Estimates, from a fitted model

For each compound: ML-estimated Debye temperature Θ_D [K]; ML-estimated shear modulus [GPa]; ML-estimated formation enthalpy [eV/atom]
Rh2F: 318 51 -0.55
AlCu$_{2}$V: 364 58 -0.11
Al$_{3}$Ni$_{5}$ (Cmmm, no. 65): 472 76 -0.54
GeCuBiSe: 188 19.5 -0.14
VNi$_{2}$Pd: 414 87 -0.14
LaSiPd: 243 32.4 -1.0
NaSi$_{9}$Ni$_{2}$ (P6/mmm, no. 191): 520 55 -0.17
TaZn$_{2}$Ag$_{3}$O$_{6}$: 285 35.9 -1.5
Fe$_{1.43}$Ni$_{1.57}$: 434 79 -0.06
Eu$_{2}$Pt$_{2}$Sb: 181 32.2 -1.1
P21/c YV2S3: 389 53 -1.5
Ca$_{2}$Cd$_{3}$As$_{2}$O$_{2}$ (I4/mmm, no. 139): 265 37.8 -1.4
BiMgPO: 230 27.3 -1.2
BaAg$_{2}$GeSe$_{2}$O$_{2}$: 203 20.2 -1.3
HfScP: 354 72 -1.2
Gd$_{2}$CBr: 264 39.3 -1.2
YCoSi$_{3}$: 488 71 -0.65
Im3̄ EuP₁₂Os₄: 463 102 -0.64
LaCu2Pr2Se2O4: 304 45.1 -2.6
AgScSe$_{2}$: 216 24.1 -1.2
Rb$_{2}$AlTl$_{2}$F$_{7}$: 208 14.7 -2.9
SiIrCl$_{3}$: 170 11.4 -1.1
Mn$_{2}$Sb$_{0.9}$Ge$_{0.1}$: 252 27.7 -0.11
As$_{4}$Li$_{6}$Mo: 297 22.1 -0.61